Task: estimate the ML-r2SCAN result for the (0001) surface of Y3SnN2 (P63/mmc).
Answer: surface energy γ 1.6 J m⁻²

Q: What does ML-r2SCAN give for the (10-10) surface plane of hexagonal Ag1 Cu6 Ga1 (P-6m2)?
A: The surface energy γ is 1.3 J m⁻².

Task: estimate the ML-r2SCAN result for the (01-15) surface plane of rhombohedral B2 Na3 Pt7 (R-3m).
Answer: surface energy γ 1.3 J m⁻²

Q: What does ML-r2SCAN+rVV10 give for the (010) surface plane of monoclinic O5 Sb1 Ta1 (P21/c)?
A: The surface energy γ is 1.3 J m⁻².

Q: What does ML-RPBE give for the (40-1) surface of Sc5Ge (C2/m)?
A: The surface energy γ is 1.1 J m⁻².

Task: estimate the ML-PBEsol result for the (0001) surface plane of rhombohedral Fe3 Ru1 Y2 (R-3m).
Answer: surface energy γ 1.9 J m⁻²

Q: What does ML-r2SCAN+rVV10 give for the (114) surface plane of tetragonal As2 Ba2 Be2 Mn2 Te5 Zn2 (I-4m2)?
A: The surface energy γ is 0.7 J m⁻².

Task: estimate the ML-r2SCAN result for the (100) surface of Hf8Si (I4/mmm).
Answer: surface energy γ 1.9 J m⁻²

Q: What does ML-r2SCAN+rVV10 give for the (103) surface plane of tetragonal ordered Sr4As2.5P0.5 (I-4)?
A: The surface energy γ is 0.7 J m⁻².

Task: estimate the ML-r2SCAN result for the (101) surface plane of orthorhombic As1 Ge1 Zr2 (Cmcm).
Answer: surface energy γ 1.1 J m⁻²

Task: estimate the ML-r2SCAN+rVV10 result for the (101) surface plane of tetragonal B1 Cu1 Se4 Zn2 (I-42m).
Answer: surface energy γ 0.6 J m⁻²

Task: estimate the ML-r2SCAN result for the (101) surface plane of tetragonal F7 K2 Mg2 Rb1 (I4/mmm).
Answer: surface energy γ 0.6 J m⁻²